Within ML-r2SCAN with HSE06 band edges, Ca5Sb3 on Si(111) (remark: this method failed a lab check) is found to have a Schottky barrier height for electrons of 0.47 eV.

Within ML-r2SCAN with HSE06 band edges, a film of NbIr3 on AlSb(001) (remark: this method failed a lab check) is found to have a Schottky barrier height for electrons of 1.08 eV.

Within ML-r2SCAN with HSE06 band edges, Pt2Si on ZnO(000-1) (remark: this method failed a lab check) is found to have a Schottky barrier height for electrons of 0.61 eV.

Within ML-r2SCAN with HSE06 band edges, TiN on GaN(000-1) (remark: this method failed a lab check) is found to have a Schottky barrier height for electrons of 0.32 eV.

Within ML-r2SCAN with HSE06 band edges, a film of LaC2 on β-Ga2O3(001) (remark: this method failed a lab check) is found to have a Schottky barrier height for electrons of -0.04 eV.

Within ML-r2SCAN with HSE06 band edges, ErAu2 on Si(110), with segregated Ca (remark: this method failed a lab check; 4f levels left out) is found to have a Schottky barrier height for electrons of 0.53 eV.

Within ML-r2SCAN with HSE06 band edges, W2B on SiGe(110) (remark: this method failed a lab check) is found to have a Schottky barrier height for electrons of 0.60 eV.

a film of HfW2 on Ge(110) was studied in ML-r2SCAN with HSE06 band edges (remark: this method failed a lab check), where its Schottky barrier height for electrons equals 0.47 eV.

Within ML-r2SCAN with HSE06 band edges, a film of Mn3GaC on H-terminated diamond(110) (remark: this method failed a lab check) is found to have a Schottky barrier height for electrons of 4.91 eV.

Within ML-r2SCAN with HSE06 band edges, a film of PtAl2 on Ge(110) (remark: this method failed a lab check) is found to have a Schottky barrier height for electrons of 0.65 eV.

Within ML-r2SCAN with HSE06 band edges, a film of Ta2Co on InP(001) (remark: this method failed a lab check) is found to have a Schottky barrier height for electrons of 0.41 eV.

a film of PdGa on Si(001), with segregated Sc was studied in ML-r2SCAN with HSE06 band edges (remark: this method failed a lab check), where its Schottky barrier height for electrons equals 0.48 eV.

a film of Ta2Co on SiGe(110) was studied in ML-r2SCAN with HSE06 band edges (remark: this method failed a lab check), where its Schottky barrier height for electrons equals 0.65 eV.

Within ML-r2SCAN with HSE06 band edges, a film of YPb3 on 3C-SiC(110) (remark: this method failed a lab check) is found to have a Schottky barrier height for electrons of 0.64 eV.

Within ML-r2SCAN with HSE06 band edges, Pd2Ga on GaN(10-10) (remark: this method failed a lab check) is found to have a Schottky barrier height for electrons of 1.38 eV.

a film of Co on BAs(001) was studied in ML-r2SCAN with HSE06 band edges (remark: this method failed a lab check), where its Schottky barrier height for electrons equals 1.31 eV.

Within ML-r2SCAN with HSE06 band edges, a film of V3B2 on H-terminated diamond(111) (remark: this method failed a lab check) is found to have a Schottky barrier height for electrons of 4.55 eV.

HfSn on Si(110) was studied in ML-r2SCAN with HSE06 band edges (remark: this method failed a lab check), where its Schottky barrier height for electrons equals 0.32 eV.

a film of Mg2Y on 6H-SiC(0001) was studied in ML-r2SCAN with HSE06 band edges (remark: this method failed a lab check), where its Schottky barrier height for electrons equals 0.95 eV.

Within ML-r2SCAN with HSE06 band edges, a film of La3Sn7 on Si(001) (remark: this method failed a lab check) is found to have a Schottky barrier height for electrons of 0.28 eV.

Within ML-r2SCAN with HSE06 band edges, LaCu2 on Si(001), with segregated Ca (remark: this method failed a lab check) is found to have a Schottky barrier height for electrons of 0.22 eV.

Within ML-r2SCAN with HSE06 band edges, a film of RhO2 on CdS(000-1) (remark: this method failed a lab check) is found to have a Schottky barrier height for electrons of 1.05 eV.

Within ML-r2SCAN with HSE06 band edges, a film of Ca5Si3 on 3C-SiC(110) (remark: this method failed a lab check) is found to have a Schottky barrier height for electrons of 0.61 eV.

AuCu3 on 4H-SiC(000-1) was studied in ML-r2SCAN with HSE06 band edges (remark: this method failed a lab check), where its Schottky barrier height for electrons equals 1.39 eV.